Neural-network predictions for known or invented materials

a ZnLa$_2$Se$_2$S$_2$(0001) slab (space group R$\bar{3}$m) was studied in ML-r2SCAN+rVV10, where its ionisation energy equals 6.73 eV.